A fitted model's guesses for real and hypothetical materials.

## cubic GaN(110) covered by hexagonal BN(0001)
ML-r2SCAN+rVV10 with HSE06 band edges results
conduction-band edge of BN above that of GaN: 2.3 eV

## orthorhombic HfAuSi₂ (Immm)
ML-DFT (r2SCAN) results
interband imaginary permittivity ε″ at 1 eV: 32

## CuNb3O8 (P21/c)
ML-r2SCANh results
theoretical density: 5.6 g/cm^3

## monoclinic In₅Ag₅Sn₃P₂Se₅ (Cc)
ML-DFT (r2SCAN) results
longitudinal sound velocity: 3.3 km s⁻¹

## rhombohedral Ti₄Zn₃Rh (R3̄m)
ML-DFT (r2SCAN) results
interband imaginary permittivity ε″ at 1.25 eV: 35

## tetragonal NH₄Se₂ (I4̄2m)
ML-r2SCAN+rVV10 results
estimated band gap with SOC: 0.8 eV

## Mg4Ti2CdSn3O12 (P-1)
ML-DFT (r2SCAN) results
wavenumber of the most intense infrared band: 439 cm^-1

## tetragonal Ca₂Os₃TlGa₄ (P4̄m2)
ML-DFT (r2SCAN) results
absorptive part ε2 of the interband dielectric function averaged from 800 to 2500 nm: 39

## Li7Hf15AgOsO36 (P1)
ML-DFT (r2SCAN) results
magnetic moment per atom: 0.01 μB per atom

## C4H6Cl4Li4Co4 (P21/c)
ML-r2SCAN+rVV10 results
T_Debye: 323 K

## tetragonal V₃Ru₂Rh (P4/mmm)
ML-DFT (r2SCAN) results
total density of states (TDOS) at EF: 1.0 per eV per atom

## rhombohedral Mn₂Te₂S (R3̄m)
ML-r2SCAN+rVV10 results
resistivity × MFP along the best axis: 24 ×10⁻¹⁶ Ω m²

## Y2Pt4NiAl3 (P-4m2)
ML-DFT (r2SCAN) results
Poisson ratio (ν): 0.36

## rhombohedral Sr₄V₃Ni₉Pd₁₀ (R3m)
ML-DFT (r2SCAN) results
real part of the dielectric function at 633 nm: -5

## FeSeF7 (P-3m1)
ML-r2SCAN+U results
maximum magnetic moment on an individual atom: 4 μB

## TaMg2Pd (I4/mmm)
ML-DFT (r2SCAN) results
lowest of the three principal unscreened plasma energies: 3.5 eV

## triclinic CrSn₂F₆ (P1̄)
ML-r2SCAN+U+rVV10 results
spin-orbit-corrected formation energy per atom: -2.5 eV/atom

## rhombohedral Lu₂SbTe (R3̄m)
ML-DFT (r2SCAN) results
stiffness coefficient c13: 51 GPa

## orthorhombic Ba₃PdSe₄ (Pmmm)
ML-r2SCAN+rVV10 results
reflectance at a wavelength of 650 nm: 20 %

## orthorhombic SrY₅Au₆ (Cmmm)
ML-DFT (r2SCAN) results
reflectance R(λ_dip): 29 %

## Ca6Y6Al3Ga20Cu4 (Imm2)
ML-DFT (r2SCAN) results
reflectance at a wavelength of 550 nm: 58 %

## rhombohedral Yb₃Mn₆SbRh₂ (R3m)
ML-DFT (r2SCAN) results
stiffness coefficient c44: 42 GPa

## monoclinic CoRh₃Sb₄ (Pm)
ML-DFT (r2SCAN) results
spin-orbit-corrected formation energy per atom: -0.4 eV/atom

## hexagonal La₂Ir₄Ga₃Sb (P6̄)
ML-DFT (r2SCAN) results
lowest of the three principal unscreened plasma energies: 2.2 eV